C₇H₈AgN₃O₄ in P-1 by ML-HSE -> predicted band gap E<sub>g</sub> 3.7 eV
In2 Se4 Zn1 in P-3m1 by ML-HSE06 with spin-orbit coupling -> predicted band gap E<sub>g</sub> 0.5 eV